{"formula": "Y2Ni2Bi", "sg": "Cmmm, orthorhombic", "xc": "ML-r²SCAN+rVV10", "elastic shear modulus [GPa]": 32.8}
{"formula": "Nb4Co18BMo3Ir2", "sg": "Cmcm, orthorhombic", "xc": "ML-DFT-PBEsol", "elastic shear modulus [GPa]": 132}